Rough figures, taken from calculations and perturbed at random

| compound | symmetry | system | theory | remark | result |
|---|---|---|---|---|---|
| 4H-SiC | - | O_C-O_i pair | approximate HSE06 | - | binding energy at E_F = the conduction band's bottom 3.37 eV |
| YOF | R-3m | interstitial tin diffusion, rhombohedral, charge 0 | approximate r2SCAN | The r2SCAN search in the smaller supercell gave a path whose top lies 0.5 eV above this path's highest saddle in that same cell; In r2SCAN another form that isn't compact lies up to 0.6 eV below the one that the barrier counts from; In r2SCAN the search met a form with two or more host atoms on other elements' sites, 2.4 eV under the path's top; The lowest form's or the saddle's largest moves, in the smaller cell and then in HSE06, add up to over 0.8 Å, so HSE06's value is less sure | rate-limiting migration barrier (within the (0 0 1) plane) 0.84 eV |
| α-Al2O3 | R-3c | Si at a site normally held by Al and Ti substituting for Al on neighbouring sites | approximate HSE06 | - | -2/-3 thermodynamic level below the CBM -0.03 eV |
| monoclinic HfO2 | - | F atom at an interstitial site beside Al in place of one Hf atom | approximate HSE06 | Al_Hf–F_i(0) can rearrange into a lower defect; Al_Hf–F_i can rearrange into a lower defect; the host may rearrange around F_i(0); F_i can rearrange into a lower defect | pair binding energy at total charge 0 2.12 eV |
| hexagonal La2O3 | - | vacant O site and the Sr-on-La substitution on neighbouring sites | approximate HSE06 | - | binding energy for Sr_La(-1) + v_O(-2) → Sr_La–v_O(-3) -0.59 eV |
| InGaZnO4 | P2/m | Ga on Zn's site next to Sn on In's site, an ordered alloy | approximate HSE06 | - | complex binding energy with E_F at mid-gap -0.21 eV |
| beta-Ga2O3 | C2/m | F_O substitutional defect and one In atom in place of a host Ga atom side by side | approximate HSE06 | - | binding energy for all-neutral constituents -0.08 eV |
| diamond (C) | - | Al_C-B_C complex | approximate HSE06 | - | location of ε(+1/0) above the valence band edge -0.05 eV |
| zinc-blende CdTe | F-43m | one In atom in place of a host Cd atom adjacent to a vacancy left by a missing Cd atom | approximate HSE06 | - | transition level above valence band (+1/-1) -0.01 eV |
| wurtzite AlN | - | nearest-neighbor pair of a vacant N site and Be at an Al site | approximate HSE06 | - | pair binding energy at total charge +2 3.02 eV |
| α-quartz SiO2 | - | nearest-neighbor pair of a Cu atom at an interstitial site and Zr in place of one Si atom | approximate HSE06 | - | reaction energy gain for Zr_Si(0) + Cu_i(+2) → Zr_Si–Cu_i(+2) 0.56 eV |
| rhombohedral LaAlO3 | - | Sr_La substitution beside Si in place of one Al atom | approximate HSE06 | - | binding energy of the neutral pair 5.43 eV |
| diamond cubic Si | Fd-3m | P on the Si sublattice immediately neighbouring a single As atom replacing Si | approximate HSE06 | - | stabilization energy of the pair in As_Si(+1) + P_Si(+1) → As_Si–P_Si(+2) -0.91 eV |
| bixbyite Y2O3 | - | vacancy of O next to interstitial H | approximate HSE06 | the atom fills the vacancy | binding energy of the pair in charge state +1 2.78 eV |
| ZrSiO4 | I41/amd | P on Si's site next to a vacancy of Zr | approximate HSE06 | P_Si–v_Zr can rearrange into a lower defect; the host may rearrange around v_Zr(0) | binding energy (positive if they attract) (between neutral defects) 5.16 eV |
| ZnSe | F-43m | Sc migration by the vacancy mechanism, zinc-blende, on Zn's site, paired with a vacancy of Zn, charge -1 | approximate r2SCAN | - | activation energy for migration (in all three dimensions) 0.95 eV |